Estimates for ideal, clean interfaces

Compound; Functional; Remark; Work of separation [J/m²]
R-3 MgPdF6(0001) on Pnma TlAgTe(001); ML-estimated r2SCAN+rVV10; -; 1.48
R-3m Bi(0001) on Pm-3m Ti3AlN(110); ML-estimated r2SCAN+rVV10; -; 2.58
P3121 BeF2(10-11) on I-42d CuInS2(110); ML-estimated r2SCAN+rVV10; -; 0.51
orthorhombic LaInO3(001) on a cubic SrF2(110) substrate; ML-estimated r2SCAN+rVV10; -; 1.06
P3121 IrGe4(0001) on P6/mmm BaAg5(11-21); ML-estimated r2SCAN+rVV10; -; 1.77
Zn(0001)/tugarinovite-structured MoO2(100) stack; ML-estimated r2SCAN+rVV10; this method has passed no lab check, and failed one on pairs that react; 0.76
Al(111)/fluorite-structured CeO2(110) stack; ML-estimated r2SCAN+rVV10; this method failed a lab check: a work of adhesion's change between two substrates; 1.89
Pm-3m LuPd(111) on P21 AsS2(100); ML-estimated r2SCAN+rVV10; this method failed a lab check: work of separation; 3.82
orthorhombic PtSi(011) on a cubic LaAlO3(110) substrate; ML-estimated r2SCAN+rVV10; this method failed a lab check: work of separation; 1.47
cubic LaRh2(111) on an orthorhombic Al4CO4(110) substrate; ML-estimated r2SCAN+rVV10; this method failed a lab check: work of separation; 1.88
P63/m Si3N4(10-10) on R-3m Bi2GeTe4(0001); ML-estimated r2SCAN+rVV10; -; 0.68
orthorhombic Ag3Sn(001) on a rhombohedral LiPb(11-20) substrate; ML-estimated r2SCAN+rVV10; -; 1.08
trigonal Te(10-10) on a tetragonal LaOCl(001) substrate; ML-estimated r2SCAN+rVV10; -; 0.21
tetragonal Zr3Te(100) on a tetragonal BiOCl(001) substrate; ML-estimated r2SCAN+rVV10; this method failed a lab check: work of separation; 0.96
P4/nmm TaMoN(001) on Fm-3m HoAs(100); ML-estimated r2SCAN+rVV10; -; 1.24
P-3m1 HfTe2(0001) on Pnma Pt2Ge3(001); ML-estimated r2SCAN+rVV10; -; 0.57
cubic HfW2(110) on a cubic ZrMo2(110) substrate; ML-estimated r2SCAN+rVV10; -; 6.88
trigonal Sb2Te(0001) on a rhombohedral KDyS2(10-11) substrate; ML-estimated r2SCAN+rVV10; this method failed a lab check: work of separation; 0.27
I4/mmm NbPd3(001) on Pm-3m CsPbF3(100); ML-estimated r2SCAN+rVV10; this method failed a lab check: work of separation; 1.28
cubic Ge(111) on a rhombohedral KHoS2(0001) substrate; ML-estimated r2SCAN+rVV10; -; 0.33
tetragonal MnGa(001) on a monoclinic CuAl(10-1) substrate; ML-estimated r2SCAN+rVV10; -; 3.22
monoclinic ScAl3N4(010) [wurtzite (11-20)] on a cubic K2Te(111) substrate; ML-estimated r2SCAN+rVV10; -; 0.5
cubic Si(110) on a tetragonal AgGaTe2(101) substrate; ML-estimated r2SCAN+rVV10; -; 1.39
tetragonal Ta5Si3(110) on a hexagonal Na3P(0001) substrate; ML-estimated r2SCAN+rVV10; this method failed a lab check: work of separation; 1.76